ML estimates for possibly hypothetical materials:

ML-DFT (r2SCAN) run on RbCrP2Se3S4 in C2, No. 5 finished: high-frequency dielectric constant ε∞ = 5.34